# Machine-learning estimates for known or invented materials (not simulated directly)

We ran ML-DFT-r2SCAN on Y2C on GaN(000-1) and found that its energy per unit interface area is -1.2 J/m^2.
When Ca5Ag3 on β-Ga2O3(100) is calculated with ML-DFT-r2SCAN, the energy per unit interface area is -3.7 J/m^2.
We ran ML-DFT-r2SCAN on the Pt$_2$Sn$_3$/CdS(0001) contact and found that its energy per unit interface area is 0.7 J/m^2.
We ran ML-DFT-r2SCAN on the CuAl$_2$/CdZnTe$_2$(110) contact and found that its energy per unit interface area is 0.8 J/m^2.
When the ScRh$_3$/diamond(100) contact is calculated with ML-DFT-r2SCAN, the energy per unit interface area is 3.7 J/m^2.
When the Sc$_5$Sn$_3$/4H-SiC(000$\bar{1}$) contact is calculated with ML-DFT-r2SCAN, the energy per unit interface area is 1.4 J/m^2.
When the NbCo$_2$/SiGe(110) contact is calculated with ML-DFT-r2SCAN, the energy per unit interface area is 0.6 J/m^2.
When Ni3Sn4 on Si(111) is calculated with ML-DFT-r2SCAN, the energy per unit interface area is 0.6 J/m^2.